Estimated by a model fitted to DFT

- monoclinic hafnium(IV) oxide, Ag-Si pair (Ag_Hf–Si_Hf): ML-estimated HSE06 binding energy (positive if they attract) (Ag_Hf(-3) + Si_Hf(0) → Ag_Hf–Si_Hf(-3)) 0.99 eV
- wurtzite GaN (P63mc), Y on Ga's site next to interstitial Be: ML-HSE06 binding energy (positive if they attract) (Y_Ga(0) + Be_i(+2) → Y_Ga–Be_i(+2)) 0.37 eV
- 4H-carborundum, Cl-N pair (Cl_C–N_i): surrogate HSE06 binding energy (positive if they attract) (Cl_C(0) + N_i(-1) → Cl_C–N_i(-1)) 1.36 eV